{"compound": "a-La₀.₄Sr₀.₃₉Si₀.₂₁Ox", "method": "ML-r2SCAN", "remark": "a learned potential made the glass", "formation energy [eV/atom]": -3.33}